Crystal  Symmetry  Theory  Estimated lowest direct bandgap including spin-orbit interaction [eV]
Ca4Nb7GaI12O17  Cc  ML-r²SCAN  1.23
BiTl2Se4I  Pnma  ML-HSE06  1.33
MoSeO  P6$_3$mc  ML-GW (G0W0 from r2SCAN)  1.93
CaSc$_2$TeO$_6$  C2/c  ML-r²SCAN  3.33
Rb$_3$AcNb$_6$Bi$_2$O$_{21}$  Cm  ML-HSE06  3.51
K$_2$CaUTe$_4$  P2/m  ML-r2SCAN+rVV10  0.56
K$_4$H$_3$Br  I-42m  ML-HSE06  4.70
Rb$_4$Tl$_2$S$_5$  P-1  ML-r2SCAN+rVV10  1.77
HfW$_2$S$_8$  P2$_1$3  ML-r²SCAN  1.69
Ba$_2$Al$_2$S$_5$  Cmce  ML-HSE06  3.92
BaBe2Bi2  P-3m1  ML-HSE06  0.47
RbGeIrO$_3$  P2$_1$/m  ML-r2SCAN+rVV10  1.38
Na$_4$OF$_2$  I4/mmm  ML-HSE06  3.42
RbBiCu$_2$Cl$_6$  R-3  ML-r2SCAN+rVV10  1.50
C$_4$H$_{10}$HgSe$_2$  C2/m  ML-HSE06  3.37
NaTlZrO3  C2/c  ML-r²SCAN  3.02